Estimates, from a fitted model

Columns: ML-estimated low-frequency dielectric constant; ML-estimated band-gap energy [eV]; ML-estimated volume per atom [Å³]; ML-estimated incompressibility [GPa]
Pb$_{0.47}$Sn$_{0.53}$Se: 187, 0.23, 28, 48.5
Ba1.96K0.04ZnSi2O7: 8.8, 6.30, 14.9, 92
tetragonal PbBr$_{0.7}$F$_{3.3}$ (I4/mmm): 15.6, 3.59, 17.7, 34.0
Ca$_2$EuNbO$_6$: 27.4, 3.25, 13.2, 138
RbH6C2S2BrO4: 5.2, 3.77, 13.4, 13.6
Sr$_4$ZrRuO$_8$: 21.4, 0.99, 14.2, 139
Mg$_2$V$_2$S$_7$: 10.1, 1.29, 21, 40.3
Cs$_8$Tm$_4$Fe$_2$O$_{13}$: 12.8, 2.86, 20, 57